Estimates for ideal, clean interfaces

At the surrogate r2SCAN+rVV10 level, the Dy₂O₃ (110)/Rb₂S (110) interface shows a work of separation of 0.88 J/m². At the surrogate r2SCAN+rVV10 level, the K₂PdCl₆ (110)/AlAs (110) interface shows a work of separation of 0.8 J/m². At the surrogate r2SCAN+rVV10 level, Pnnm Zr2Se(010) on P63/mmc Dy(0001) shows a work of separation of 2.51 J/m². At the surrogate r2SCAN+rVV10 level, the Ba₂ZnN₂ (110)/MgH₂ (110) interface shows a work of separation of 0.84 J/m². At the surrogate r2SCAN+rVV10 level, P212121 Ag2GeO3(010) on P3221 SiO2(10-10) shows a work of separation of 2.3 J/m². At the surrogate r2SCAN+rVV10 level, Fd-3m ZnCr2O4(100) on F-43m InP(100) shows a work of separation of 2.25 J/m². At the surrogate r2SCAN+rVV10 level, R-3c Ni3C(01-12) on Pnma SrCaGe(100) (remark: this method failed a lab check: work of separation) shows a work of separation of 2.26 J/m². According to surrogate r2SCAN+rVV10, the SrMoO₄ (101)/MgB₄ (001) interface has a work of separation of 0.77 J/m².